Values estimated by a neural network for real and hypothetical materials (not first-principles results).

We ran ML-r2SCAN meta-GGA on rhombohedral SrBe<sub>2</sub>Rb<sub>2</sub>F<sub>8</sub> (R-3m, No. 166) and found that its mean electron mass is 0.55 m_e.

When monoclinic AgKPS<sub>3</sub> (C2/m, No. 12) is calculated with ML-r2SCAN+rVV10, the energy of formation is -0.69 eV/atom.

We ran ML-r2SCAN+rVV10 on a neutral W-site vacancy (V<sub>W</sub>) in hexagonal WSi<sub>3</sub>S<sub>8</sub> (P-6m2, No. 187) (W-rich conditions) and found that its defect formation energy is 6.20 eV.

We ran ML-r2SCAN+U on orthorhombic Mn<sub>3</sub>Mg<sub>4</sub>S<sub>10</sub> (Pbca, No. 61) and found that its shear modulus is 32.0 GPa.

When Cl on the Se site (Cl<sub>Se</sub>) in trigonal In<sub>3</sub>ScSe<sub>6</sub> (P-31m, No. 162) (under the most favorable growth conditions for the defect) is calculated with ML-r2SCAN with HSE06 band edges (remark: further charges may be stable), the formation energy with Fermi level in mid gap is 0.12 eV.

When the AlAs<sub>0.25</sub>P<sub>0.6875</sub>Sb<sub>0.0625</sub>–Al<sub>0.875</sub>Ga<sub>0.125</sub>As<sub>0.875</sub>P<sub>0.125</sub> heterointerface, (110) orientation, at the in-plane lattice constant of Ge<sub>0.875</sub>Sn<sub>0.125</sub> is calculated with ML-HSE06+SOC (remark: this method failed a lab check), the electron barrier from the first layer into the second is 0.30 eV.

We ran ML-r2SCAN meta-GGA on FeGa on an amorphous ZrO<sub>2</sub> substrate (remark: a learned potential made the glass) and found that its unrelaxed work of separation is 0.87 J/m².

We ran ML-r2SCAN+rVV10 on non-crystalline Pb<sub>0.3</sub>Hf<sub>0.24</sub>Y<sub>0.23</sub>Si<sub>0.23</sub>O<sub>1.59</sub> (remark: a learned potential made the glass) and found that its Young's modulus is 72 GPa.

When Al on the Si site (Al<sub>Si</sub>) in hexagonal CuLa<sub>3</sub>SiS<sub>7</sub> (P6<sub>3</sub>, No. 173) (under the most favorable growth conditions for the defect) is calculated with ML-r2SCAN with HSE06 band edges (remark: further charges may be stable), the formation energy with Fermi level in mid gap is -0.44 eV.

We ran ML-r2SCAN meta-GGA on non-crystalline Ti<sub>0.4</sub>Zr<sub>0.32</sub>Hf<sub>0.28</sub>O<sub>x</sub> (remark: a learned potential made the glass) and found that its static dielectric constant is 24.1.

When LaMgFeSi2 (I-4m2) is calculated with ML-r2SCAN meta-GGA, the plasma frequency is 1.94 eV.

We ran ML-r2SCAN meta-GGA on the (La_Cs + Cs_La) defect complex in MgLaCsTe3 (Cmcm) (charge: 0) and found that its energy to exchange two nearby atoms is 1.83 eV.

When Zr on the H site (Zr<sub>H</sub>) in monoclinic AuHF<sub>6</sub> (C2, No. 5) is calculated with ML-r2SCAN with HSE06 band edges (remark: further charges may be stable), the transition level above valence band (0/-1) is 3.25 eV.

When the (0001) facet of trigonal Ni<sub>3</sub>V<sub>4</sub>O<sub>12</sub> (P-3, No. 147) is calculated with ML-r2SCAN meta-GGA, the adsorption energy of H2O by r2SCAN is -0.96 eV.

We ran ML-r2SCAN+U on Ca2LuWO6 (C2/m) and found that its hole mass is 6.6 m_e.

We ran ML-r2SCAN+rVV10 with HSE06 band edges on the cubic Nb<sub>3</sub>Sn (111)/hexagonal AlN (11-20) contact, lattice match 2 (remark: this method failed a lab check) and found that its electron barrier is 2.57 eV.